Learned estimates of DFT results for materials that may not exist (not first-principles results):

Calculations on nitrogen diffusion via vacancies in AlTiTaN4 [I-4m2] (path: the easiest) with ML-r2SCAN on a learned potential's paths yield an E_mig of 1.59 eV.